A fitted model's guesses

orthorhombic Na₄Se₃TeTi [Pnma] was studied in ML-r2SCAN+rVV10, where its shear modulus equals 9.9 GPa.
InScO₃/4H-SiC was studied in ML-r2SCAN with hybrid band edges (remark: a learned potential made the glass; this method failed a lab check), where its electron barrier equals -1.25 eV.
amorphous Nb59P21Zn20 oxide was studied in ML-r2SCAN with HSE06's shift (remark: a learned potential made the glass; this method failed a lab check), where its predicted Tauc gap equals 4.30 eV.
Within an ML model of a learned potential, amorphous magnesium silicon lanthanum oxynitride (Si/(Mg+Si+La) = 0.38, La/(Mg+Si+La) = 0.05, N/(N+O) = 0.08) is found to have a density of 3.05 g/cm³.
the cubic TiN(100)/orthorhombic BaSiO₃(001) contact was studied in ML-r2SCAN+rVV10 with HSE06 band edges (remark: this method failed a lab check), where its electron barrier equals 1.02 eV.
Ni(111) on CaF₂(111) (fluorite structure) was studied in ML-r2SCAN+rVV10 with HSE06 band edges, where its electron barrier equals 3.82 eV.
ilmenite-type CaSnO₃(10-14) grown on tetragonal SnO₂(100) was studied in ML-r2SCAN+rVV10 (remark: this method failed a lab check), where its work of separation equals 1.66 J/m².
the InGaAs₂(001)/Yb interface was studied in ML-r2SCAN, where its interface energy equals -2.97 J/m².
Within ML-r2SCAN, Sr4Al6O12S [I-43m] is found to have a static permittivity of 8.7.
Within ML-r2SCAN, monoclinic Fe₂IrNb₂RhTa₅ [C2/m] is found to have a plasma frequency of 3.21 eV.
Within ML-r2SCAN, tetragonal Ca₂Co₂Ga₂Ni₉Zn₁₀ [P4/nmm] is found to have a plasma frequency of 3.31 eV.
Within ML-r2SCAN, Ca2GeP2 [P21/c] is found to have a mean electron mass of 0.52 electron masses.